Machine-learning estimates, not calculations

- quartz-type GeO2, Ga_Ge substitution beside a Ca atom occupying a Ge site: ML-HSE06 binding energy (positive if they attract) (Ca_Ge(0) + Ga_Ge(-1) → Ca_Ge–Ga_Ge(-1)) 0.92 eV
- 2H-WS2, nearest-neighbour pair of Mo on the W sublattice and the Na_W substitutional defect: ML-predicted HSE06 binding energy (positive if they attract) (Mo_W(0) + Na_W(-1) → Mo_W–Na_W(-1)) 0.09 eV
- SiC (space group P63mc), migration of interstitial Sn, 4H, charge +4: surrogate r2SCAN activation energy for migration 3.47 eV
- zinc-blende SiGe, In on Si's site next to P on Si's site, an ordered alloy: surrogate HSE06 fixed-charge binding energy for In_Si(-1) + P_Si(+1) → In_Si–P_Si(0) 0.33 eV
- rutile TiO2, Ca on Ti's site next to Lu on Ti's site: ML-HSE06 (remark: shallow levels aren't counted) (0/-1) level measured from the valence band maximum 0.46 eV
- alpha-Al2O3, interstitial vanadium neighboring a La substitutional on Al: ML-HSE E_bind (positive if bound) for Fermi energy at mid-gap 0.37 eV
- monoclinic HfO2, nearest-neighbor pair of a Cr_i interstitial and interstitial Cr: ML-estimated HSE06 (remark: shallow levels aren't counted) ε(0/-1) referenced to the valence band edge 4.95 eV
- wurtzite ZnO, interstitial K paired with one Y atom in place of a host Zn atom at nearest-neighbour distance: ML-HSE06 E_B (neutral) -0.45 eV
- bixbyite Y2O3, Nb on the Y sublattice and Ni occupying one Y site side by side: surrogate HSE06 binding energy of the -2 complex 0.46 eV
- beta-Ga2O3, germanium on the gallium site paired with interstitial fluorine: ML-estimated HSE06 binding energy (positive if they attract) (Ge_Ga(+1) + F_i(0) → Ge_Ga–F_i(+1)) -0.07 eV
- α-quartz SiO2, substitutional Cd on the Si site with Be at a site normally held by Si as its nearest neighbour: ML-HSE06 stabilization energy of the pair in Be_Si(0) + Cd_Si(-1) → Be_Si–Cd_Si(-1) 2.13 eV
- AlAs, S interstitial carrying total charge -2, zinc-blende: ML-predicted r2SCAN energy barrier for diffusion (excluding formation) 1.14 eV
- HfZrO4 (space group Pc), Si on the Zr site beside a C atom occupying an O site, an ordered alloy: ML-estimated HSE06 (remark: shallow levels aren't counted) +6/+4 charge-state transition energy above the VBM 2.23 eV
- InGaZnO4 (space group P2/m), complex of an Al_In substitution and magnesium at a gallium site, an ordered alloy: estimated HSE06 charge-conserving binding energy for Al_In(0) + Mg_Ga(-1) → Al_In–Mg_Ga(-1) 0.07 eV
- rhombohedral LaAlO3 (space group R-3c), Hf on La's site next to Ti on Al's site: surrogate HSE06 binding energy when E_F lies at the valence band's top 0.05 eV
- bixbyite In2O3, Be on In's site next to interstitial O: ML-predicted HSE06 association energy for Be_In(+1) + O_i(+1) → Be_In–O_i(+2) 1.41 eV
- monoclinic ZrO2, nearest-neighbour configuration of a single In atom replacing Zr and a single Cu interstitial: ML-HSE06 binding energy (positive if they attract) (In_Zr(-1) + Cu_i(+2) → In_Zr–Cu_i(+1)) 0.72 eV
- wurtzite GaN, nearest-neighbor pair of a Cl interstitial and a Sc_Ga substitution: ML-HSE06 (remark: shallow levels aren't counted) energy of the 0/-1 transition above the valence band top 2.47 eV
- wurtzite BeO (space group P63mc), nearest-neighbor pair of N substituting for O and substitutional Ag on the Be sublattice: ML-estimated HSE06 (remark: shallow levels aren't counted) transition level above valence band (+2/+1) 1.25 eV
- C (space group Fd-3m), As on the C site paired with a C vacancy [-1], diamond-cubic: ML-predicted HSE06 kinetic barrier to long-range diffusion 8.43 eV
- ZnS (space group F-43m), Be_int(0), zinc-blende: estimated HSE06 kinetic barrier to long-range diffusion 0.92 eV
- In0.5Ga0.5As, with In and Ga in alternate (001) planes (the real alloy is mostly random), first-neighbour pair formed by the V_In defect and the In vacancy: ML-predicted HSE06 binding energy of the pair in charge state -1 1.06 eV
- cubic InP (space group F-43m), H_i interstitial beside Na on the In site: ML-predicted HSE06 binding energy (attraction positive) for Na_In(-2) + H_i(+1) → Na_In–H_i(-1) 1.3 eV
- bulk 2H-MoS2, Mg at a Mo site paired with a Re atom occupying a Mo site: ML-predicted HSE06 energy gain upon Mg_Mo(-2) + Re_Mo(0) → Mg_Mo–Re_Mo(-2) 1.09 eV